Approximate values: calculated results with some random noise added.

In the approximate DFT-HSE06 description of Sn on Si's site next to a vacancy of O in alpha-quartz SiO2 (P3221), the pair binding energy for neutral pair from neutral constituents (energy released on pairing) is 2.24 eV.
Modelling an Al-for-Ga substitution adjacent to a Fe-for-Ga substitution in GaN with approximate DFT-HSE06, one finds that the pair binding energy for n-type limit, E_F = E_c (energy released on pairing) is 0.30 eV.
For the O-doped Ru (10-12) GB (interstitial site 1), we find the approximate LDA (Quantum ESPRESSO, on a learned potential's structure) E_seg per defect to be about -1.92 eV.
In the approximate DFT-r2SCAN description of the GaAs-on-Ge(001) heterojunction, the valence band offset ΔE_v (positive if lower in Ge) is about -0.85 eV.
For a Be-for-Al substitution adjacent to a Li-for-Al substitution in AlN, the (0/-) thermodynamic transition level below the conduction band edge at the approximate DFT-HSE06 level of theory is 5.33 eV.
For the pair binding energy for (B(Ge)–Va(Ge))⁻ formed from B(Ge)⁻ + Va(Ge)⁰ (energy released on pairing) of B on Ge's site next to a vacancy of Ge in zinc-blende SiGe (F-43m, an ordered alloy) (remark: B_Ge–v_Ge(-1) can rearrange into a lower defect; v_Ge(0) can rearrange into a lower defect), approximate DFT-r2SCAN yields 0.3 eV.
According to approximate r2SCAN+rVV10 with HSE06 band edges, the conduction band offset ΔE_c (positive if lower in BaTiSi3O9) for a ZnO (0001)A [P63mc]/BaTiSi3O9 (0001) [P-6c2] heterostructure equals about -1.28 eV.
Modelling Ge on Al's site next to interstitial H in alpha-Al2O3 (R-3c) with approximate DFT-HSE06, one finds that the (2+/0) thermodynamic transition level below the conduction band edge is 3.92 eV.
For the pair binding energy for neutral pair from neutral constituents (energy released on pairing) of a F-for-O substitution adjacent to a La-for-Al substitution in α-Al2O3 (R-3c), approximate DFT-HSE06 yields about 0.98 eV.
Approximate PBE0 predicts the (2+/+) thermodynamic transition level above the valence band edge for Ge on La's site next to interstitial O in hexagonal La2O3 (P-3m1) to be about 1.4 eV.
For silicon contacted by amorphous Co0.50Si0.50 (sample 2) with P in place of Si at site 1 of plane 2 (4 neighboring Si atoms), the electron barrier height shift expected from approximate HSE06 (Ansatz, unrelaxed, k points: 2) is -0.7 eV.
[approximate r2SCAN with HSE06 band edges] The p-SBH for NiAs/AlSb (001) (remark: this method failed a lab check: a barrier's change between two contacts on one III–V crystal; this method failed a lab check: a barrier's change between two nitrides or other such compounds on Si or Ge) is about 0.41 eV.
If you need the energy barrier for migration along [0 1 0] for diffusion of the N(O)-Va(O) complex in θ-Al2O3 (C2/m, -1 charge state) (remark: At the highest saddle the closed shell isn't the lowest electronic state), approximate DFT-r2SCAN gives 4.84 eV.
In the approximate r2SCAN+rVV10 with HSE06 band edges description of a Rb2SnCl6 (111) [Fm-3m]/PbS (111) [Fm-3m] heterostructure, the conduction band offset ΔE_c (positive if lower in PbS) is about 0.26 eV.
In the approximate DFT-HSE06 description of a Na-for-Zn substitution adjacent to a vacant Zn site in zinc-blende ZnS (F-43m) (remark: Na_Zn–v_Zn can rearrange into a lower defect), the metastable (-/2-) thermodynamic transition level above the valence band edge is about 1.6 eV.
The approximate DFT-HSE06 data give the metastable (+/0) thermodynamic transition level below the conduction band edge for a B-for-Mg substitution adjacent to a B-for-Mg substitution in MgO as 3.64 eV.
